Estimated by a model fitted to DFT

At the surrogate HSE06 hybrid DFT level, the Mg-Cr pair (Mg_Si–Cr_i) in diamond cubic elemental silicon shows an association energy for Mg_Si¹⁻ + Cr_i¹⁺ ⇌ (Mg_Si-Cr_i)⁰ (energy cost of separating the pair) of 1.55 eV.

According to ML-predicted HSE06 hybrid DFT, the Be-P pair (Be_Si–P_C) in zinc-blende carborundum has an association energy for neutral pair from neutral constituents (energy cost of separating the pair) of 3.18 eV.

At the ML-HSE06 hybrid DFT level, the As-Zr pair (As_O–Zr_Si) in α-quartz silicon dioxide shows an association energy for As_O³⁺ + Zr_Si⁰ ⇌ (As_O-Zr_Si)³⁺ (energy cost of separating the pair) of 2.54 eV.

According to surrogate HSE06 hybrid DFT, the La-Cl pair (La_Zr–Cl_i) in zirconium orthosilicate (space group #141) has an association energy for Fermi energy at mid-gap (energy cost of separating the pair) of 0.79 eV.

According to ML-predicted HSE06 hybrid DFT, the Mg-P pair (Mg_B–P_B) in c-boron nitride has an association energy for Fermi energy at the conduction band edge (energy cost of separating the pair) of 0.64 eV.

At the ML-estimated HSE06 hybrid DFT level, the B-Mo pair (B_W–Mo_W) in 2H-tungsten(IV) selenide (space group #194) shows an association energy for B_W²⁻ + Mo_W⁰ ⇌ (B_W-Mo_W)²⁻ (energy cost of separating the pair) of -0.07 eV.

According to estimated HSE06 hybrid DFT, the N-Be pair (N_O–Be_i) in wurtzite zinc(II) oxide has an association energy for neutral pair from neutral constituents (energy cost of separating the pair) of 2.94 eV.

At the ML-estimated HSE06 hybrid DFT level, the Hf-S pair (Hf_Ge–S_O) in argutite (germanium oxide) shows an association energy for Hf_Ge⁰ + S_O²⁺ ⇌ (Hf_Ge-S_O)²⁺ (energy cost of separating the pair) of 0.15 eV.